crystal; space group; method; energy of formation [eV per atom]
ordered K0.25Na1.75HI; No. 194; ML-HSE06+D3; -0.84